Machine-learning estimates for real and hypothetical materials (not simulated directly):

At the ML-r2SCAN+rVV10 level, Ca22.2Zr16.5La2.5O58.8 glass (remark: a learned potential made the glass) shows a density of 4.22 g/cm³. At the ML-r²SCAN level, Ba and Cr on each other's sites in BaCrAgS3 in Cmcm (charge: 0) shows an energy to exchange two nearby atoms of 3.89 eV. At the ML-r2SCAN+rVV10 with HSE06 band edges level, Pt(111) on TeO2(100) (paratellurite structure) shows an electron barrier of 2.37 eV. At the ML-r2SCAN+rVV10 level, Ta6Al3C2N3 in Cmmm shows a predicted band gap of 0.00 eV.